At the ML-r2SCAN+rVV10 level, monolayer BiOBr contacted by Al(100) shows a work per unit area to rigidly separate the interface of 0.26 J m-2.